Estimated by a model fitted to DFT

When the Be_C-Sc_Si complex in 4H-SiC (P63mc) is calculated with ML-estimated HSE06, the binding energy (positive if they attract) (Be_C(+1) + Sc_Si(0) → Be_C–Sc_Si(+1)) is 1.8 eV.

We ran surrogate HSE06 on the W-on-Si substitution directly beside one N atom in place of a host O atom in sinoite (Si2N2O) and found that its binding energy when E_F lies at the conduction band's bottom is -0.98 eV.

We ran ML-predicted HSE06 on Mo on Hf's site next to Zr on Hf's site in HfO2 (Pca21) and found that its binding energy of the pair in charge state -1 is 0.02 eV.

We ran ML-estimated HSE06 on a single As atom replacing N immediately neighbouring Sc at a site normally held by Al in wurtzite AlN (P63mc) and found that its E_B (neutral) is -0.05 eV.

When a Li interstitial beside substitutional Ga on the Zr sublattice in Hf0.5Zr0.5O2 in hafnia's polar orthorhombic form, with Hf and Zr in alternate (001) planes is calculated with surrogate HSE06, the stabilization energy of the pair in Ga_Zr(0) + Li_i(+1) → Ga_Zr–Li_i(+1) is 0.45 eV.

When a complex of a Cu interstitial and a Na interstitial in diamond cubic Si is calculated with surrogate HSE06, the binding energy of the pair in charge state +2 is -0.23 eV.

We ran ML-HSE06 on Ti substituting for B beside Si replacing a B atom in hexagonal BN and found that its binding energy (positive if they attract) (Si_B(+1) + Ti_B(0) → Si_B–Ti_B(+1)) is 0.5 eV.

When the first-neighbour pair formed by S substituting for As and substitutional Ge on the Ga site in zinc-blende GaAs (F-43m) is calculated with estimated HSE06, the binding energy (positive if they attract) (Ge_Ga(+1) + S_As(+1) + 2 e⁻ → Ge_Ga–S_As(0)) is 0.26 eV.

When the first-neighbour pair formed by substitutional Si on the In site and the Cl_i defect in zinc-blende InP (F-43m) is calculated with estimated HSE06, the binding energy (positive if they attract) (between neutral defects) is 1.2 eV.

When the Cl_O-Ni_Al pair in sapphire (Al2O3) is calculated with surrogate HSE06, the binding energy (positive if they attract) (Cl_O(+1) + Ni_Al(0) → Cl_O–Ni_Al(+1)) is 0.76 eV.

When a complex of a Si atom occupying a Ti site and Si substituting for Ti in anatase (TiO2) is calculated with ML-estimated HSE06, the binding energy (positive if they attract) (Si_Ti(0) + Si_Ti(+1) → Si_Ti–Si_Ti(+1)) is 0.39 eV.

We ran surrogate HSE06 on substitutional tin on the carbon sublattice beside antimony at a carbon site in C (Fd-3m) and found that its fixed-charge binding energy for Sb_C(+1) + Sn_C(0) → Sb_C–Sn_C(+1) is -3.4 eV.

When the Cr interstitial directly beside Sn at a site normally held by Ga in β-Ga2O3 is calculated with surrogate HSE06, the binding energy of the complex formed via Sn_Ga(+1) + Cr_i(+2) → Sn_Ga–Cr_i(+3) is -0.86 eV.

When Nb occupying one W site paired with Be on the W sublattice at nearest-neighbour distance in 2H-WSe2 is calculated with ML-estimated HSE06, the reaction energy gain for Be_W(0) + Nb_W(-1) + h⁺ → Be_W–Nb_W(0) is 0.5 eV.

When Mg at a Ga site paired with an O_In substitution in InGaZnO4 (P2/m) (an ordered alloy) is calculated with ML-HSE06, the neutral-state association energy is 2.28 eV.

When In on Ge's site next to Sb on Si's site in zinc-blende SiGe (an ordered alloy) is calculated with estimated HSE06, the binding energy with the Fermi level at the conduction band's bottom is 0.5 eV.

We ran ML-estimated HSE06 on substitutional tungsten on the indium sublattice beside tungsten at an indium site in bixbyite In2O3 (Ia-3) and found that its binding energy (attraction positive) for W_In(+3) + W_In(+3) + 2 e⁻ → W_In–W_In(+4) is -0.97 eV.

We ran ML-predicted HSE06 on interstitial Cu next to interstitial O in monoclinic ZrO2 (P21/c) and found that its binding energy associated with Cu_i(-1) + O_i(-2) → Cu_i–O_i(-3) is 0.09 eV.

When a complex of Cl in place of one N atom and Cu in place of one Ga atom in wurtzite GaN is calculated with estimated HSE06, the neutral complex dissociation energy is 6.45 eV.

When N substituting for O immediately neighbouring F at an interstitial site in rutile GeO2 is calculated with estimated HSE06, the binding energy for E_F pinned at the conduction band's bottom is -0.24 eV.

We ran ML-predicted HSE06 on a complex of a beryllium atom occupying a silicon site and an extra, interstitial beryllium atom in α-quartz SiO2 and found that its binding energy in the neutral charge state is 9.37 eV.

When the 1NN complex of Sb occupying one Ca site with one Al atom in place of a host Ca atom in CaF2 (Fm-3m) is calculated with surrogate HSE06, the binding energy of the neutral pair is 2.9 eV.

When an empty Ga lattice site with C occupying one P site as its nearest neighbour in zinc-blende GaP is calculated with surrogate HSE06, the binding energy with pair and constituents neutral is 1.02 eV.

We ran estimated HSE06 on B on Sn's site next to K on Sn's site in litharge-type SnO and found that its binding energy (positive if they attract) (between neutral defects) is 1.2 eV.